Machine-learning estimates for known or invented materials.

ML-BEEF-vdW, on RPBE's structures predicts that Ge1 La4 S1 Se2 (011) [Imma] has an adsorption energy of OOH by BEEF-vdW of 1.61 eV.

ML-DFT-r2SCAN predicts that InAlF4·2H2O [C2/c] has a formation energy of -2.12 eV/atom.

ML-DFT-r2SCAN gives Bi4 Sc5 Se1 [I4/mmm] a phonon-limited resistivity at 300 K of 59 μΩ cm.

ML-DFT-r2SCAN gives B3 Co6 Ge4 Sr1 Ta1 [P$\bar{6}$m2] a plasma frequency of 2.63 eV.

ML-DFT-r2SCAN predicts that Ru in the Al matrix (T = 900 K) has a free energy of segregation to grain boundaries of -0.47 eV.

ML-DFT-HSE06 predicts that Ga1 O24 Pb7 Zr8 (11$\bar{1}$) [P1] (from the bulk band edges) has an ionization energy of 5.27 eV.

ML-RPBE gives C1 Ga1 Sc3 (130) [Cmcm] an adsorption energy of H by RPBE of -1.08 eV.

ML-r²SCAN+rVV10 with HSE06 band edges gives Au(111) in contact with ThO$_{2}$(110) an electron barrier of 4.31 eV.

ML-DD-RSH-CAM predicts that a vacant fluorine site (Va$_\text{F}$) in F3 Li3 Mg1 Ni1 O2 [P4/nmm] (remark: further charges may be stable) has a transition level above valence band (+1/0) of 4.47 eV.

ML-r²SCAN+U predicts that CuMnV2O7 [P21] has a formation energy of -2.04 eV/atom.

ML-r²SCAN+rVV10 with HSE06 band edges predicts that CeO$_{2}$(110) (Fm$\bar{3}$m)/TaRuSb(110) (F$\bar{4}$3m) has a valence offset (film less substrate) of -2.60 eV.

ML-r²SCAN+rVV10 predicts that Rb4 S10 U3 [I4/mmm] has a plasma frequency of 1.06 eV.